Machine-learning estimates, not calculations

At the estimated HSE level, Cl on As's site next to interstitial vanadium (V, which isn't a vacancy) in zinc-blende GaAs (space group F-43m) shows a binding energy for Cl$_{As}^{••}$ + vanadium$_{i}^{•}$ → (Cl$_{As}$-vanadium$_{i}$)$^{•••}$ (> 0 is attractive) of -0.33 eV. According to surrogate r2SCAN, Cl_Mo + V_Mo complex in bcc Mo has a migration enthalpy of 1.44 eV. At the ML-estimated r2SCAN level, the interstitial Co atom in the 0 charge state in zinc-blende AlAs shows a migration barrier of 0.42 eV. At the ML-estimated HSE06 level, the Sn_La substitutional defect and an empty O lattice site side by side in rhombohedral LaAlO3 (space group R-3c) shows a binding energy (positive if they attract) (Sn_La(-1) + v_O(+1) → Sn_La–v_O(0)) of 0.82 eV. At the surrogate HSE06 level, interstitial N with substitutional Si on the Zr site as its nearest neighbour in m-ZrO2 (remark: shallow levels aren't counted) shows a +3/+2 thermodynamic level (from VBM) of 1.53 eV. According to ML-estimated r2SCAN, the 0 state of interstitially diffusing Ge in SnO (space group P4/nmm) (tetragonal) has a hopping barrier for long-range diffusion of 0.8 eV. According to ML-estimated HSE06, the first-neighbour pair formed by Be occupying one Zn site and the N interstitial in wurtzite ZnO (remark: shallow levels aren't counted) has a ε(0/-1) − E_V of 1.97 eV. According to ML-estimated HSE06, Zr occupying one Al site directly beside Cl at a site normally held by N in wurtzite AlN (space group P63mc) has a fixed-charge binding energy for Cl_N(+1) + Zr_Al(0) → Cl_N–Zr_Al(+1) of 1.56 eV. According to surrogate r2SCAN, Mo on the Be site paired with a Be vacancy carrying total charge -1 in BeO (space group P63mc) (wurtzite) has a kinetic barrier to long-range diffusion of 2.67 eV. According to estimated r2SCAN, the Mo interstitial with charge +3 in hafnon, HfSiO4 has a rate-limiting migration barrier of 1.07 eV. According to ML-predicted HSE06, Fe on Ga's site next to S on P's site in cubic GaP has a neutral binding energy of 2.18 eV. According to estimated HSE06, the Al_B-Re_B complex in cubic BN has an energy released by the reaction Al_B(0) + Re_B(+2) → Al_B–Re_B(+2) of 0.03 eV. According to surrogate HSE06, one C atom in an interstitial position and As occupying one Si site on neighbouring sites in quartz (SiO2) (space group P3221) (remark: shallow levels aren't counted) has an energy of the +2/+1 transition above the valence band top of 0.96 eV. According to ML-predicted HSE06, the Li interstitial immediately neighbouring an interstitial F atom in zinc-blende SiGe (an ordered alloy) has a reaction energy gain for F_i(-1) + Li_i(+1) → F_i–Li_i(0) of 0.59 eV. According to surrogate HSE06, N on the Te sublattice in the first coordination shell of substitutional Sn on the Cd site in sphalerite-type CdTe has a binding energy (attraction positive) for N_Te(-1) + Sn_Cd(0) → N_Te–Sn_Cd(-1) of 0.46 eV. At the ML-r2SCAN level, W substituting Si and migrating via a Si vacancy in CoSi2 (space group Fm-3m) (fluorite-type) shows a migration energy of 2.35 eV. According to ML-predicted HSE06, a complex of niobium on the hafnium site and a carbon interstitial in monoclinic HfO2 (remark: shallow levels aren't counted) has a +1/-1 thermodynamic level (from VBM) of 3.17 eV. At the estimated r2SCAN level, Pt migration by the interstitial mechanism in YF3 (space group Pnma) (orthorhombic, charge +1) shows a migration energy of 1.48 eV. According to ML-predicted HSE06, the W_Ga-Li_i pair in wurtzite GaN (remark: shallow levels aren't counted) has a E(+2/+1) − E_VBM of 2.36 eV. At the ML-estimated HSE06 level, substitutional Ga on the W site and a single Be atom replacing W on neighbouring sites in bulk 2H-WSe2 (remark: shallow levels aren't counted) shows a transition level for -2/-3 relative to the VBM of 1.1 eV. At the ML-predicted HSE06 level, the Na-on-Zn substitution in the first coordination shell of P on the S sublattice in cubic ZnS shows a binding energy (positive if they attract) (Na_Zn(-1) + P_S(+1) → Na_Zn–P_S(0)) of 0.88 eV. According to ML-r2SCAN, Pd_Rh + V_Rh complex in Rh (space group Fm-3m) (fcc) has a migration barrier of 1.82 eV. At the estimated HSE06 level, Si replacing a Mo atom beside an Ag_Mo substitution in molybdenite (MoS2) (space group P63/mmc) shows a binding energy for all-neutral constituents of 0.72 eV. At the surrogate r2SCAN level, Cl_int, q = +3 in Al2O3 (corundum) shows an energy barrier for diffusion (excluding formation) of 2.71 eV.